Machine-learning estimates, not calculations

When substitutional P on the O sublattice beside Mg substituting for Ga in beta-Ga2O3 (space group C2/m) is calculated with ML-HSE06 (remark: shallow levels aren't counted), the E_C − ε(0/-1) is 1.12 eV.
We ran estimated HSE06 on a complex of a Si_Al substitution and interstitial C in rhombohedral LaAlO3 (space group R-3c) (remark: shallow levels aren't counted) and found that its +2/+1 level below the conduction band minimum is 2.53 eV.
When the 1NN complex of the Ge_In substitutional defect with N at an interstitial site in bixbyite In2O3 is calculated with ML-HSE06 (remark: shallow levels aren't counted), the CBM-referenced depth of ε(+3/+2) is 1.65 eV.
We ran ML-HSE06 on the Ag_Al-Ti_Al pair in sapphire (Al2O3) (remark: shallow levels aren't counted) and found that its transition level below conduction band (-2/-3) is 0.91 eV.